Properties predicted by machine learning for known or invented materials

Compound, Theory, Remark, n-SBH [eV]
HfNi2Ga on Si(001), ML-r²SCAN with HSE06 band edges, this method failed a lab check, 0.40
AuSn on BeTe(001), ML-r²SCAN with HSE06 band edges, this method failed a lab check, 1.78